compound, space group, method, formation enthalpy [eV per atom]
ordered NaYAl8.5Ga8.5, No. 156, ML-r²SCAN, -0.12
Sc8Y4Li3FrS16, No. 107, ML-rev-vdW-DF2, -1.99